About these data: all values are estimated by a machine-learned model of the named method and are neither calculated nor measured. Some random noise has been added.

The estimated HSE06 value of the pair binding energy for a single Mo atom replacing Cd with a single In atom replacing Cd as its nearest neighbour in CdTe (F-43m) (remark: all defects neutral) is 0.3 eV.
The estimated HSE06 functional places the pairing energy (isolated neutral defects minus neutral pair, positive if bound) for the 1NN complex of an empty Al lattice site with Ba occupying one Al site in zinc-blende AlAs at 1.9 eV.
According to estimated HSE06, the neutral-state binding energy for substitutional La on the Si site directly beside one Cl atom in an interstitial position in silicon equals about 2.3 eV.
For the segregation energy (minimum dopant energy over interface sites minus its energy within the semiconductor) of a single vanadium interstitial in the interfacial region of PdSi/SiGe(110) (remark: an idealized interface), estimated r2SCAN yields -1.9 eV.
This section concerns an interface between Os and Si(111) containing the Al_Si substitutional defect (remark: an idealized interface), whose minimum segregation energy (interface minus semiconductor interior, at the most favourable site) in estimated r2SCAN is about -1.4 eV.
Applied to Bi at a site normally held by O and the Ba-on-La substitution side by side in La2O3 (P-3m1) (remark: all defects neutral), estimated HSE06 gives the defect-pair binding energy as 0.7 eV.
With estimated r2SCAN, the relaxed separation work for an interface holding a sheet density of 5.3e14 H atoms per cm² between Nb(110) and wurtzite-type GaN(10-10) (remark: not checked against measurements) is 2.1 J/m2.
Estimated HSE06 pair dissociation energy (energy needed to split the neutral pair into isolated neutral defects) for substitutional C on the Ti site and La at a site normally held by Ti side by side in anatase TiO2: about 1.48 eV.
